Properties predicted by machine learning for known or invented materials (not simulated directly).

ML-r2SCAN predicts that GaRh4MgY2 (space group R-3m) has an imaginary part of the dielectric constant due to interband transitions at 0.5 eV of 54.
ML-r2SCAN predicts that Ca3In2Te6O18 (space group R-3c) has a basal-plane hole effective mass of 11 m0.